Y0.5Bi0.5InO3/LaLuO3 on PbZr0.5Hf0.5O3(001) was studied in an ML model of a dielectric-dependent hybrid + spin-orbit coupling (remark: this method failed a lab check), where its valence band offset ΔE_v (positive if lower in LaLuO₃) equals 0.43 eV.
Within an ML model of a dielectric-dependent hybrid + spin-orbit coupling, NaTa0.75Nb0.25O3/KTa0.25Nb0.75O3 on KTa0.5Nb0.5O3(001) (remark: this method failed a lab check) is found to have a valence band offset ΔE_v (positive if lower in KTa₀.₂₅Nb₀.₇₅O₃) of -0.06 eV.
Within an ML model of a dielectric-dependent hybrid + spin-orbit coupling, the Sr₀.₅Ca₀.₅HfO₃/SrTiO₃ interface, pseudomorphic on K₀.₅Ag₀.₅Ta₀.₅Nb₀.₅O₃(001) (remark: this method failed a lab check) is found to have a valence band offset ΔE_v (positive if lower in SrTiO₃) of -0.76 eV.
Within an ML model of a dielectric-dependent hybrid + spin-orbit coupling, β-Al0.5In0.25Ga1.25O3/β-AlGaO3 on β-AlGaO3(001) (remark: this method failed a lab check) is found to have a valence band offset ΔE_v (positive if lower in β-AlGaO₃) of 0.24 eV.
β-Al0.5Ga1.5O3/β-Al0.25In0.25Ga1.5O3 on β-Al0.75Ga1.25O3(001) was studied in an ML model of a dielectric-dependent hybrid + spin-orbit coupling (remark: this method failed a lab check), where its valence band offset ΔE_v (positive if lower in β-Al₀.₂₅In₀.₂₅Ga₁.₅O₃) equals -0.04 eV.
Within an ML model of a dielectric-dependent hybrid + spin-orbit coupling, the Ba₀.₅Sr₀.₅Hf₀.₅Sn₀.₅O₃/SrHfO₃ interface, pseudomorphic on PbZrO₃(001) (remark: this method failed a lab check) is found to have a valence band offset ΔE_v (positive if lower in SrHfO₃) of -0.08 eV.
the BaHf₀.₅Ti₀.₅O₃/LaScO₃ interface, pseudomorphic on PrScO₃(001) was studied in an ML model of a dielectric-dependent hybrid + spin-orbit coupling (remark: this method failed a lab check), where its valence band offset ΔE_v (positive if lower in LaScO₃) equals -0.04 eV.
LaAl0.5Sc0.5O3/KTa0.5Sb0.5O3 on NaNbO3(001) was studied in an ML model of a dielectric-dependent hybrid + spin-orbit coupling (remark: this method failed a lab check), where its valence band offset ΔE_v (positive if lower in KTa₀.₅Sb₀.₅O₃) equals 0.56 eV.
the PbTiO₃/K₀.₅Ag₀.₅Ta₀.₇₅Sb₀.₂₅O₃ interface, pseudomorphic on BiInO₃(001) was studied in an ML model of a dielectric-dependent hybrid + spin-orbit coupling (remark: this method failed a lab check), where its valence band offset ΔE_v (positive if lower in K₀.₅Ag₀.₅Ta₀.₇₅Sb₀.₂₅O₃) equals 0.99 eV.
the AgNbO₃/CaTiO₃ interface, pseudomorphic on CaTiO₃(001) was studied in an ML model of a dielectric-dependent hybrid + spin-orbit coupling (remark: this method failed a lab check), where its valence band offset ΔE_v (positive if lower in CaTiO₃) equals 1.12 eV.
Within an ML model of a dielectric-dependent hybrid + spin-orbit coupling, the Ba₀.₅Pb₀.₅Sn₀.₇₅Ti₀.₂₅O₃/SrSnO₃ interface, pseudomorphic on LaAlO₃(001) (remark: this method failed a lab check) is found to have a valence band offset ΔE_v (positive if lower in SrSnO₃) of 1.19 eV.
Within an ML model of a dielectric-dependent hybrid + spin-orbit coupling, BaTiO3/LaGa0.25Sc0.75O3 on BaTiO3(001) (remark: this method failed a lab check) is found to have a valence band offset ΔE_v (positive if lower in LaGa₀.₂₅Sc₀.₇₅O₃) of 0.27 eV.
the SrTiO₃/CaZr₀.₂₅Sn₀.₇₅O₃ interface, pseudomorphic on SrTiO₃(001) was studied in an ML model of a dielectric-dependent hybrid + spin-orbit coupling (remark: this method failed a lab check), where its valence band offset ΔE_v (positive if lower in CaZr₀.₂₅Sn₀.₇₅O₃) equals 1.02 eV.
Within an ML model of a dielectric-dependent hybrid + spin-orbit coupling, the β-Ga₂O₃/β-Al₀.₇₅In₀.₅Ga₀.₇₅O₃ interface, pseudomorphic on β-AlIn₀.₂₅Ga₀.₇₅O₃(001) (remark: this method failed a lab check) is found to have a valence band offset ΔE_v (positive if lower in β-Al₀.₇₅In₀.₅Ga₀.₇₅O₃) of -0.16 eV.
Within an ML model of a dielectric-dependent hybrid + spin-orbit coupling, the LaYO₃/PbZrO₃ interface, pseudomorphic on BiIn₀.₅Y₀.₅O₃(001) (remark: this method failed a lab check) is found to have a valence band offset ΔE_v (positive if lower in PbZrO₃) of -0.76 eV.
Within an ML model of a dielectric-dependent hybrid + spin-orbit coupling, the SrZrO₃/Ba₀.₅Sr₀.₅HfO₃ interface, pseudomorphic on PrScO₃(001) (remark: this method failed a lab check) is found to have a valence band offset ΔE_v (positive if lower in Ba₀.₅Sr₀.₅HfO₃) of -0.03 eV.
Within an ML model of a dielectric-dependent hybrid + spin-orbit coupling, β-Al1.5Ga0.5O3/β-Al0.75In0.5Ga0.75O3 on β-Al1.25Ga0.75O3(−201) (remark: this method failed a lab check) is found to have a valence band offset ΔE_v (positive if lower in β-Al₀.₇₅In₀.₅Ga₀.₇₅O₃) of -0.76 eV.
the PbZr₀.₅Ti₀.₅O₃/AgTaO₃ interface, pseudomorphic on NdScO₃(001) was studied in an ML model of a dielectric-dependent hybrid + spin-orbit coupling (remark: this method failed a lab check), where its valence band offset ΔE_v (positive if lower in AgTaO₃) equals 0.32 eV.
the KNb₀.₇₅Sb₀.₂₅O₃/BaZr₀.₇₅Ti₀.₂₅O₃ interface, pseudomorphic on KTa₀.₅Nb₀.₅O₃(001) was studied in an ML model of a dielectric-dependent hybrid + spin-orbit coupling (remark: this method failed a lab check), where its valence band offset ΔE_v (positive if lower in BaZr₀.₇₅Ti₀.₂₅O₃) equals -0.06 eV.
Within an ML model of a dielectric-dependent hybrid + spin-orbit coupling, the β-(Al₀.₇₅Ga₀.₂₅)₂O₃/β-Al₀.₇₅In₀.₅Ga₀.₇₅O₃ interface, pseudomorphic on β-Al₁.₅Ga₀.₅O₃(001) (remark: this method failed a lab check) is found to have a valence band offset ΔE_v (positive if lower in β-Al₀.₇₅In₀.₅Ga₀.₇₅O₃) of -0.55 eV.
Within an ML model of a dielectric-dependent hybrid + spin-orbit coupling, K0.5Na0.5SbO3/NaTa0.5Sb0.5O3 on BaHf0.75Sn0.25O3(001) (remark: this method failed a lab check) is found to have a valence band offset ΔE_v (positive if lower in NaTa₀.₅Sb₀.₅O₃) of 0.14 eV.
the BaTiO₃/PbSnO₃ interface, pseudomorphic on KTaO₃(001) was studied in an ML model of a dielectric-dependent hybrid + spin-orbit coupling (remark: this method failed a lab check), where its valence band offset ΔE_v (positive if lower in PbSnO₃) equals -0.24 eV.
Within an ML model of a dielectric-dependent hybrid + spin-orbit coupling, the Ca₀.₅Pb₀.₅Zr₀.₇₅Ti₀.₂₅O₃/Sr₀.₅Pb₀.₅Sn₀.₂₅Ti₀.₇₅O₃ interface, pseudomorphic on PbSnO₃(001) (remark: this method failed a lab check) is found to have a valence band offset ΔE_v (positive if lower in Sr₀.₅Pb₀.₅Sn₀.₂₅Ti₀.₇₅O₃) of 0.26 eV.
Within an ML model of a dielectric-dependent hybrid + spin-orbit coupling, the SrSnO₃/K₀.₅Na₀.₅TaO₃ interface, pseudomorphic on PrScO₃(001) (remark: this method failed a lab check) is found to have a valence band offset ΔE_v (positive if lower in K₀.₅Na₀.₅TaO₃) of -0.51 eV.
the β-Al₀.₇₅In₀.₅Ga₀.₇₅O₃/β-(In₀.₁₂₅Ga₀.₈₇₅)₂O₃ interface, pseudomorphic on β-Al₀.₇₅In₀.₂₅GaO₃(001) was studied in an ML model of a dielectric-dependent hybrid + spin-orbit coupling (remark: this method failed a lab check), where its valence band offset ΔE_v (positive if lower in β-In₀.₂₅Ga₁.₇₅O₃) equals 0.09 eV.
β-AlIn0.25Ga0.75O3/β-AlGaO3 on β-In0.25Ga1.75O3(010) was studied in an ML model of a dielectric-dependent hybrid + spin-orbit coupling (remark: this method failed a lab check), where its valence band offset ΔE_v (positive if lower in β-AlGaO₃) equals -0.08 eV.
the SrHf₀.₅Ti₀.₅O₃/LaLuO₃ interface, pseudomorphic on SrTiO₃(001) was studied in an ML model of a dielectric-dependent hybrid + spin-orbit coupling (remark: this method failed a lab check), where its valence band offset ΔE_v (positive if lower in LaLuO₃) equals -0.68 eV.
the Y₀.₅Bi₀.₅ScO₃/Ba₀.₅Sr₀.₅TiO₃ interface, pseudomorphic on SrSnO₃(001) was studied in an ML model of a dielectric-dependent hybrid + spin-orbit coupling (remark: this method failed a lab check), where its valence band offset ΔE_v (positive if lower in Ba₀.₅Sr₀.₅TiO₃) equals 0.49 eV.
Within an ML model of a dielectric-dependent hybrid + spin-orbit coupling, the Sr₀.₅Ca₀.₅Zr₀.₇₅Ti₀.₂₅O₃/PbTi₀.₇₅Ge₀.₂₅O₃ interface, pseudomorphic on GdScO₃(001) (remark: this method failed a lab check) is found to have a valence band offset ΔE_v (positive if lower in PbTi₀.₇₅Ge₀.₂₅O₃) of -1.41 eV.
Within an ML model of a dielectric-dependent hybrid + spin-orbit coupling, the LaAl₀.₇₅Lu₀.₂₅O₃/LaScO₃ interface, pseudomorphic on PbTiO₃(001) (remark: this method failed a lab check) is found to have a valence band offset ΔE_v (positive if lower in LaScO₃) of 0.17 eV.
the β-(In₀.₁₂₅Ga₀.₈₇₅)₂O₃/β-AlGaO₃ interface, pseudomorphic on β-Al₀.₇₅In₀.₂₅GaO₃(−201) was studied in an ML model of a dielectric-dependent hybrid + spin-orbit coupling (remark: this method failed a lab check), where its valence band offset ΔE_v (positive if lower in β-AlGaO₃) equals 0.31 eV.
Within an ML model of a dielectric-dependent hybrid + spin-orbit coupling, La0.5Bi0.5Lu0.5Y0.5O3/La0.5Bi0.5InO3 on LaInO3(001) (remark: this method failed a lab check) is found to have a valence band offset ΔE_v (positive if lower in La₀.₅Bi₀.₅InO₃) of 0.15 eV.